Learned estimates of DFT results for real and hypothetical materials

Q: What does an ML model of a dielectric-dependent hybrid+SOC give for the β-(InxGa1−x)2O3 (x = 0.125)–β-(InxGa1−x)2O3 (x = 0.25) heterointerface, pseudomorphic on β-Al0.5Ga1.5O3(−201) (remark: this method failed a lab check)?
A: The barrier height for electrons going from β-In0.25Ga1.75O3 to β-In0.5Ga1.5O3 is -0.15 eV.